Machine-learning estimates, not calculations

Crystal; Theory; Remark; Ideal work of separation [J m⁻²]
monoclinic molybdenum ditelluride (001) deposited on rhombohedral RbTmS2(10-14); estimated r2SCAN+rVV10; this method failed a lab check: work of separation; 0.33
tetragonal dihafnium silicide (101) deposited on trigonal SrZn2As2(10-11); estimated r2SCAN+rVV10; this method failed a lab check: work of separation; 1.6
orthorhombic zinc chloride (110) deposited on orthorhombic Li2PdO2(011); estimated r2SCAN+rVV10; -; 0.61
orthorhombic tungsten diphosphide (021) deposited on monoclinic tantalum diarsenide (20-1); estimated r2SCAN+rVV10; -; 1.37
CuAu(101) coating on Nb-terminated niobium diboride (0001); estimated r2SCAN+rVV10; this method has passed no lab check, and failed one on pairs that react; 4.02
tetragonal yttrium disilicide (001) deposited on tetragonal thorium oxytelluride (001); estimated r2SCAN+rVV10; this method failed a lab check: work of separation; 0.66
orthorhombic Sr3As4(010) deposited on orthorhombic molybdenum trioxide (100); estimated r2SCAN+rVV10; -; 1.06
D8m pentatungsten trisilicide (101) deposited on ζ-Fe2N-type ditungsten carbide (010); estimated r2SCAN+rVV10; -; 5.47
cubic YMg(110) deposited on cubic ruthenium aluminide (110); estimated r2SCAN+rVV10; -; 3.44
B2 TmTl(100) deposited on hexagonal hafnium diboride (11-20); estimated r2SCAN+rVV10; -; 3.47
cubic lanthanum dihydride (110) deposited on hexagonal Nb3S4(10-10); estimated r2SCAN+rVV10; -; 1.6
cubic YbHg(111) deposited on cubic magnesium silicide (110); estimated r2SCAN+rVV10; this method failed a lab check: work of separation; 1.62
Fm-3m TbAs(100) on F-43m InAs(110); estimated r2SCAN+rVV10; this method failed a lab check: work of separation; 0.78
orthorhombic scandium monosilicide (001) deposited on hexagonal copper(II) sulfide (0001); estimated r2SCAN+rVV10; -; 2.07
P4/mmm Ca3BN3(110) on Pna21 MgGeN2(010); estimated r2SCAN+rVV10; -; 1.5
tetragonal zirconium silicon sulfide (001) deposited on cubic gallium nitride (100); estimated r2SCAN+rVV10; this method failed a lab check: work of separation; 1.42
4H silicon carbide (10-10) deposited on hexagonal barium nickelate (11-20); estimated r2SCAN+rVV10; -; 2.85
hexagonal zirconium diboride (10-11) deposited on orthorhombic zinc monoarsenide (010); estimated r2SCAN+rVV10; this method failed a lab check: work of separation; 1.91
orthorhombic strontium hafnate (010) deposited on monoclinic alumina(100); estimated r2SCAN+rVV10; -; 2.12
orthorhombic TcP3(100) deposited on tetragonal calcium molybdate (101); estimated r2SCAN+rVV10; -; 0.5
cubic LaCd(111) deposited on orthorhombic iron diphosphide (010); estimated r2SCAN+rVV10; this method failed a lab check: work of separation; 2.81
B1 lithium hydride (100) deposited on tetragonal zinc fluoride (110); estimated r2SCAN+rVV10; -; 1.04
face-centered cubic platinum(100) deposited on Pu2C3-type yttrium sesquicarbide (100); estimated r2SCAN+rVV10; -; 3.93
L12 TmIn3(111) deposited on trigonal SrMg2Sb2(0001); estimated r2SCAN+rVV10; this method failed a lab check: work of separation; 0.94